All values below are estimates from a machine-learned model of what the named method would give, not calculations or measurements. Some random noise has been added.

The segregation energy (energy change on moving the dopant from inside the semiconductor to its most stable interface site) for an interstitial Hf atom at the buried interface of Nb-covered SiGe(110) (remark: an idealized interface), according to ML-estimated DFT-r2SCAN, is -4.0 eV.
For the binding energy (neutral pair from neutral constituents, energy released on pairing) of a defect pair of Se incorporated on the F sublattice and Se incorporated on the F sublattice in fluorite CaF$_{2}$, ML-estimated DFT-HSE06 yields 1.97 eV.
For one Hf atom in an interstitial position added to a cluster of one Se substituted next to a vacancy in diamond-cubic Ge (Fd-3m), we find the ML-estimated DFT-HSE06 sequential binding energy (energy with which the preformed neutral cluster holds one further neutral interstitial) to be about 2.9 eV.
For the Ta(110)/HfO2(001) (baddeleyite type) boundary decorated with 5.7e14 atoms/cm² of Cr (remark: not checked against measurements), the interfacial work of separation (both surfaces relaxed, impurity retained by the one that binds it more strongly) expected from ML-estimated DFT-r2SCAN is about 1.2 J/m2.
[ML-estimated DFT-HSE06] The binding energy Eb for neutral pair from neutral constituents (energy released on pairing) for the Mn–Ru complex (Mn_Ge–Ru_Ge) in Ge (germanium) is 1.0 eV.
Our ML-estimated DFT-HSE06 estimate of the binding energy (positive if they attract) (between neutral defects) for the Ba–S complex (Ba_Ge–S_Ge) in zinc blende SiGe (modeled as an ordered alloy) is about 2.70 eV.
Result for a single Ru interstitial at an interface site in the PtGa2/Si(111) stack (remark: an idealized interface), ML-estimated DFT-r2SCAN level, solute segregation energy (energy with the dopant at its preferred interface site less that with it in the semiconductor): about -1.9 eV.
Turning to the TiAl(101)/orthorhombic perovskite-type CaZrO3(001) interface with an amount of O equivalent to 1/3 ML (remark: this method failed a lab check: a work of adhesion's change between two substrates), the ML-estimated r2SCAN+rVV10 work of separation after relaxation amounts to 1.49 J/m2.
For a vacancy–lanthanum defect pair (V_Ca–La_Ca) in calcium fluoride (Fm-3m, cubic), the ML-estimated DFT-HSE06 binding energy of the complex (> 0 is attractive) for neutral defects is 6.42 eV.
With the ML-estimated r2SCAN+rVV10 functional, the relaxed separation work (lower of the values for leaving the impurity on the film or on the substrate) for the Au(111)/fluorite-type NiSi2(110) interface with B at 7.3 atoms per nm² (remark: this method has passed no lab check, and failed one on pairs that react) works out to 2.11 J/m2.
Next is In(101) on scheelite-type BaWO4(001) with 1.0e15 atoms/cm² of Ti where the two meet (remark: not checked against measurements), where ML-estimated DFT-r2SCAN puts the work of adhesion (energy per area to part the interface into relaxed surfaces, leaving the impurity where the energy is lower) at 1.1 J/m2.
The ML-estimated DFT-HSE06 result for the incremental binding energy (separate cluster and interstitial minus the combined complex, all neutral) of one Sc atom in an interstitial position trapped by a single Sb3V defect in diamond cubic silicon is 1.94 eV.
With exchange and correlation described by ML-estimated DFT-r2SCAN, the dopant segregation energy (positive if the dopant prefers the semiconductor interior to every interface site) for an interstitial vanadium atom located at the Ge(100)/V3Si boundary (remark: an idealized interface) is -3.0 eV.
